chalcopyrite CuInTe2(001) covered by tetragonal K2PdCl4(100) by ML-r2SCAN+rVV10 with HSE06 band edges → Ev(K2PdCl4) - Ev(CuInTe2) -0.85 eV